Machine-learning estimates for materials that may not exist (not calculations).

1. Sr3GaN3 (P63/m): ML-r2SCAN meta-GGA linear birefringence 0.449
2. MnInGaO4 (Imma): ML-r2SCAN meta-GGA estimated hydrostatic deformation potential of the gap (dE_g/dlnV) -1.53 eV